Rough figures, taken from calculations and perturbed at random

[approximate r2SCAN meta-GGA] rutile stannic oxide [P42/mnm, No. 136], interstitial Sb diffusion, +3 charge state: [1 -1 0] migration barrier = 1.93 eV
[approximate HSE06 hybrid DFT] α-quartz silicon dioxide, complex formed by a Ga-for-Si substitution and a C-for-O substitution (Ga_{Si}–C_{O}) (remark: C_O–Ga_Si(-3) may not be converged; C_O–Ga_Si can rearrange into a lower defect): (2−/3−) charge transition level above the VBM = 6.65 eV